1. SrScSi4N7 in P63mc: ML-r2SCAN shifted to the HSE06 gap optical absorption coefficient for vertical transitions at a wavelength of 589 nm 0.0 per μm
2. Tb(CH3ON)2(HCO2)3 in C2: ML-r2SCAN shifted to the HSE06 gap V-number 54.0
3. K4Li2Y3Te8S4 in P-1: ML-r2SCAN shifted to the HSE06 gap threshold energy for direct absorption of 10 per micrometer 1.80 eV
4. CaMg3GeN4 in I41/a: ML-r²SCAN band gap Eg neglecting spin-orbit coupling (r2SCAN) 2.69 eV
5. CrCo2Ir in Ama2: ML-r²SCAN interband ε2 at 1 eV 45.8
6. Sc2CrS4 in Fd-3m: ML-r²SCAN Young's modulus E 53 GPa
7. Hf9Ag3Ru9Se16S8 in I4mm: ML-GGA-PBEsol net magnetization 0.000 μB per atom
8. ScRuCoSi2 in I-4m2: ML-r²SCAN reflectance at 633 nm 50.6 %